These calculated values have been blurred a little, so none is exact

Q: What does approximate HSE06 give for Ca on Zr's site next to Ta on Zr's site in monoclinic ZrO2 (remark: the host may rearrange around Ca_Zr–Ta_Zr(+1))?
A: The ε(+1/-1) − E_V is 1.06 eV.

Q: What does approximate HSE06 give for N on the O site paired with Y replacing a Hf atom in HfZrO4 (space group Pc) (an ordered alloy)?
A: The binding energy (Fermi level at the conduction band's bottom) is -0.51 eV.

Q: What does approximate HSE06 give for the first-neighbour pair formed by one Zr atom in place of a host Al atom and a single Ti atom replacing Al in α-Al2O3?
A: The binding energy (positive if they attract) (Ti_Al(-1) + Zr_Al(0) → Ti_Al–Zr_Al(-1)) is 1.07 eV.

Q: What does approximate HSE06 give for the Mg_Ti-V_Sr pair in tetragonal SrTiO3 (space group I4/mcm) (remark: sensitive to the host's soft mode; the perfect host can distort, which the reference lacks; the host may rearrange around Mg_Ti–v_Sr(0); the host may rearrange around Mg_Ti(0); the host may rearrange around v_Sr(0))?
A: The fixed-charge binding energy (q = 0) is 0.67 eV.

Q: What does approximate HSE06 give for the V_C defect as a nearest neighbour of the Ga-on-Si substitution in 4H-SiC?
A: The ε(0/-1) referenced to the valence band edge is 2.3 eV.

Q: What does approximate HSE06 give for Mg on Ga's site next to Zn on Ga's site in zinc-blende GaP (space group F-43m)?
A: The energy released by the reaction Mg_Ga(-1) + Zn_Ga(-1) → Mg_Ga–Zn_Ga(-2) is -0.61 eV.

Task: estimate the approximate HSE06 result for a nearest-neighbor pair of a Ga_i interstitial and Al on the Ga site in β-Ga2O3.
Answer: reaction energy gain for Al_Ga(0) + Ga_i(+3) → Al_Ga–Ga_i(+3) -0.08 eV

Task: estimate the approximate HSE06 result for a W_In substitution paired with a hydrogen interstitial in bixbyite In2O3 (space group Ia-3) (remark: at or just beyond a band edge in HSE06).
Answer: position of the +3/+1 level above the VBM 2.99 eV

Q: What does approximate HSE06 give for Fe on Ga's site next to interstitial F in wurtzite GaN (remark: Fe_Ga–F_i can rearrange into a lower defect; F_i can rearrange into a lower defect)?
A: The energy released by the reaction Fe_Ga(0) + F_i(0) → Fe_Ga–F_i(0) is 0.47 eV.

Task: estimate the approximate r2SCAN result for Sc_In with a neighbouring V_In with charge -3 in InP (zinc-blende).
Answer: energy barrier for diffusion (excluding formation) (in all three dimensions) 1.68 eV

Q: What does approximate HSE06 give for substitutional aluminum on the hafnium sublattice next to lanthanum substituting for hafnium in polar orthorhombic HfO2 (remark: the host may rearrange around Al_Hf–La_Hf(0))?
A: The neutral binding energy is 1.29 eV.

Task: estimate the approximate r2SCAN result for interstitial Ge atoms with charge +2 in AlAs (space group F-43m) (zinc-blende).
Answer: energy barrier for diffusion (excluding formation) (in all three dimensions) 1.46 eV

Q: What does approximate HSE06 give for one Te atom in place of a host Si atom adjacent to the S-on-Si substitution in silicon?
A: The thermodynamic +1/0 level above the valence band is 1.3 eV.

Q: What does approximate HSE06 give for B on the Si sublattice adjacent to substitutional Al on the Si site in hafnon, HfSiO4 (remark: Al_Si–B_Si can rearrange into a lower defect)?
A: The transition level above valence band (-1/-2) is 1.42 eV.

Q: What does approximate HSE06 give for the N_Se-Re_W pair in 2H-WSe2 (space group P63/mmc) (remark: the donor level of Re_W is probably too deep)?
A: The defect-pair binding energy for N_Se(-1) + Re_W(+1) → N_Se–Re_W(0) is 0.64 eV.

Task: estimate the approximate HSE06 result for the first-neighbour pair formed by the C_O substitutional defect and B on the Si sublattice in quartz (SiO2) (space group P3221).
Answer: fixed-charge binding energy for B_Si(-1) + C_O(0) → B_Si–C_O(-1) 0.31 eV